Wherever a method is named below, the value is a machine-learned estimate of what it would give, not a calculation or measurement. Some random noise has been added.

Entry for Na(110) in contact with BaO(001) (rock salt type) across an interface containing fluorine at 5.7 atoms per nm² (remark: this method failed a lab check: a work of adhesion's change between two substrates): ML-estimated r2SCAN+rVV10 work of separation (relaxed, with the impurity staying on whichever surface gives the lower energy) = 0.3 J/m².
At the ML-estimated DFT-r2SCAN level, the relaxed work of adhesion for W2C(111) (ζ-Fe2N type) coated with RuAl(110), with boron at a coverage of 0.79 ML at the boundary (remark: not checked against measurements) is 3.66 J/m².
ML-estimated r2SCAN+rVV10 predicts the relaxed work of adhesion for the Ta(110)/ZrO2(001) (tetragonal zirconia structure) junction incorporating 0.90 ML of zirconium (remark: this method failed a lab check: a work of adhesion's change between two substrates) to be 3.03 J/m².
With exchange and correlation described by ML-estimated DFT-r2SCAN, the work of adhesion (energy per area to part the interface into relaxed surfaces, leaving the impurity where the energy is lower) for the Cu(111)-on-SnO2(101) (rutile type) interface carrying an amount of hydrogen equivalent to 3/4 ML (remark: not checked against measurements) is 1.1 J/m².
Next is Mo(110)/AlPO4(10-12) (berlinite type) with nitrogen at an areal density of 11.9 nm^-2 between film and substrate (remark: not checked against measurements), where ML-estimated DFT-r2SCAN puts the impurity-modified work of separation at 0.6 J/m².
The interfacial work of separation (both surfaces relaxed, impurity retained by the one that binds it more strongly) that ML-estimated r2SCAN+rVV10 assigns to TiN(001) deposited over 2.5 nitrogen atoms per square nanometre on YTaO4(010) (M′-fergusonite type) (remark: this method failed a lab check: a work of adhesion's change between two substrates) is about 0.91 J/m².
In the case of Pd(001) on YOF(0001) (rhombohedral oxyfluoride type) with 7.3 atoms/nm² of manganese trapped beneath the film (remark: this method failed a lab check: a work of adhesion's change between two substrates), the relaxed separation energy per unit area from ML-estimated r2SCAN+rVV10 is 0.8 J/m².
Note that the ML-estimated r2SCAN+rVV10 work of separation for Sn(100) on LiTaO3(10-10) (lithium niobate type) with 7.8 boron atoms per square nanometre between them (remark: this method failed a lab check: a work of adhesion's change between two substrates) is 0.8 J/m².
Within ML-estimated DFT-r2SCAN, the relaxed work of separation (impurity left on the energetically preferred surface) for TaSi2(11-21) (C40 type) covered first with 9.6 atoms of fluorine per square nanometre and then with CuAu(101) (remark: not checked against measurements) comes to about 0.1 J/m².
